## H3LiP2O7 (010) surface (C222_1, orthorhombic), from the bulk band edges
ML-r²SCAN results
ionisation energy: 8.5 eV

## Zn5O8 (C2/m), (110) surface, from the bulk band edges
ML-r2SCAN+U results
ionisation energy: 5.7 eV

## C7H6NNaO3Se2 (010) surface (P2_12_12_1, orthorhombic), from the bulk band edges
ML-HSE results
ionisation energy: 5.8 eV

## GeS (germanium(II) sulfide) (Cmcm, orthorhombic), (201)-oriented surface, from the bulk band edges
ML-r2SCAN+rVV10 results
ionisation energy: 4.9 eV

## perovskite RhSmO3 (100) surface, from the bulk band edges
ML-r²SCAN results
remark: 4f levels left out
ionisation energy: 4.9 eV

## SnO2 (tin(IV) oxide) (Fd-3m, cubic), (111)-oriented surface, from the bulk band edges
ML-r²SCAN results
ionisation energy: 8.3 eV

## ScK3F6 (10-1) surface (P2_1/c, monoclinic), from the bulk band edges
ML-r²SCAN results
ionisation energy: 8.1 eV

## MgSiO3 (magnesium metasilicate) (R-3, rhombohedral), (01-12)-oriented surface, from the bulk band edges
ML-HSE results
ionisation energy: 8.0 eV